Surrogate-model predictions

Formula  Symmetry  Case  Theory  Remark  Result
monoclinic HfO$_2$  -  Ag$_\text{Hf}$-F$_\text{i}$ pair  ML-DFT-HSE06  shallow levels aren't counted  transition level above valence band (-2/-4) 2.54 eV
4H-SiC  #186  N$_\text{C}$-Nb$_\text{Si}$ pair  estimated DFT-HSE06  shallow levels aren't counted  transition level above valence band (+2/+1) 1.03 eV